Properties predicted by machine learning for materials that may not exist (not simulated directly)

ML-r²SCAN, quasi-harmonic to first order predicts that MgNb$_6$Si (space group Pm-3, #200) has a mean linear thermal expansion coefficient at 300 K from r2SCAN of 7.7 10⁻⁶/K.
ML-r2SCAN meta-GGA gives amorphous Ge35Te51Se14 (remark: a learned potential made the glass) a dielectric constant κ (static) of 22.4.